Machine-learning estimates for known or invented materials:

Within ML-r2SCAN meta-GGA, a monoclinic Na2ZrS3(10-1) slab (C2/m, #12) is found to have a valence band maximum below the vacuum level of 5.64 eV.
a monoclinic Li2PSe2S(010) slab (C2/m, #12) was studied in ML-r2SCAN+rVV10, where its valence band maximum below the vacuum level equals 5.73 eV.